Approximate values from a learned model:

When the interface between Al₃Sc(111) and B-terminated ReB₂(0001) is calculated with ML-r2SCAN+rVV10, the interface spacing is 1.8 angstrom. When the interface between Pb(111) and MoO₂(100) is calculated with ML-r2SCAN+rVV10, the interface spacing is 2.3 angstrom. When the interface between Ni(111) and Pd-terminated PdCoO₂(0001) is calculated with ML-r2SCAN+rVV10, the interface spacing is 2.2 angstrom. We ran ML-r2SCAN+rVV10 on the interface between TiAl(101) and Nb-terminated NbB₂(0001) and found that its interface spacing is 2.4 angstrom. We ran ML-r2SCAN+rVV10 on the interface between Ir(111) and HfC(110) and found that its interface spacing is 1.9 angstrom. When Pb(111) on KTaO3(110) (cubic perovskite structure) is calculated with ML-r2SCAN+rVV10, the interface spacing is 2.5 angstrom. When the interface between Ta(110) and Mg-terminated KMgF₃(001) is calculated with ML-r2SCAN+rVV10, the interface spacing is 2.4 angstrom. We ran ML-r2SCAN+rVV10 on Au(111) on NiGe(011) (MnP structure) and found that its interface spacing is 1.9 angstrom. When the interface between Re(0001) and NaCl(110) is calculated with ML-r2SCAN+rVV10, the interface spacing is 2.7 angstrom. When the interface between Ru(0001) and LaOCl(001) is calculated with ML-r2SCAN+rVV10, the interface spacing is 2.4 angstrom. When Cu(001) on Ti-ended Ti5Si3(10−11) (Mn5Si3 structure) is calculated with ML-r2SCAN+rVV10, the interface spacing is 1.4 angstrom. When the interface between Ni(111) and Ti-terminated Ti₃SiC₂(0001) is calculated with ML-r2SCAN+rVV10, the interface spacing is 2.2 angstrom. When the interface between Tl(0001) and Pd₂Si(101̄1) is calculated with ML-r2SCAN+rVV10, the interface spacing is 1.9 angstrom. When Pt(111) on Ca-ended CaZrO3(010) (orthorhombic perovskite structure) is calculated with ML-r2SCAN+rVV10, the interface spacing is 2.3 angstrom. When the interface between Ni(111) and VN(110) is calculated with ML-r2SCAN+rVV10, the interface spacing is 1.8 angstrom. We ran ML-r2SCAN+rVV10 on the interface between Nb(110) and MoSi₂(110) and found that its interface spacing is 2.2 angstrom. When the interface between Fe(110) and MgO(110) is calculated with ML-r2SCAN+rVV10, the interface spacing is 2.2 angstrom. We ran ML-r2SCAN+rVV10 on the interface between Cd(0001) and Zr-terminated SrZrO₃(101) and found that its interface spacing is 2.6 angstrom. We ran ML-r2SCAN+rVV10 on the interface between Zn(0001) and MoC(101̄1) and found that its interface spacing is 2.2 angstrom. We ran ML-r2SCAN+rVV10 on Fe(110) on TiB(210) (FeB structure) and found that its interface spacing is 1.6 angstrom. When the interface between CuAu(101) and Ta₂C(0001) is calculated with ML-r2SCAN+rVV10, the interface spacing is 2.2 angstrom. When the interface between Pb(111) and VN(110) is calculated with ML-r2SCAN+rVV10, the interface spacing is 2.3 angstrom. When the interface between Sr(111) and IrSi(011) is calculated with ML-r2SCAN+rVV10, the interface spacing is 1.9 angstrom. We ran ML-r2SCAN+rVV10 on the interface between La(001) and Ti-terminated Ti₂AlN(0001) and found that its interface spacing is 2.8 angstrom. When the interface between Tl(0001) and HfSiO₄(101) is calculated with ML-r2SCAN+rVV10, the interface spacing is 2.6 angstrom. We ran ML-r2SCAN+rVV10 on Au(001) on GeO2(0001) (quartz structure) and found that its interface spacing is 3.0 angstrom. We ran ML-r2SCAN+rVV10 on the interface between Mo(110) and VB(111) and found that its interface spacing is 1.8 angstrom. When the interface between Cr(110) and Ti-terminated Ti₃SiC₂(0001) is calculated with ML-r2SCAN+rVV10, the interface spacing is 2.5 angstrom. We ran ML-r2SCAN+rVV10 on the interface between Ti(0001) and Mg-terminated KMgF₃(001) and found that its interface spacing is 2.2 angstrom. We ran ML-r2SCAN+rVV10 on Na(110) on MoC(10−11) (tungsten carbide structure) and found that its interface spacing is 2.5 angstrom. We ran ML-r2SCAN+rVV10 on the interface between Cr(110) and MgAl₂O₄(001) and found that its interface spacing is 2.0 angstrom. When the interface between TiAl(101) and YB₆(111) is calculated with ML-r2SCAN+rVV10, the interface spacing is 1.7 angstrom.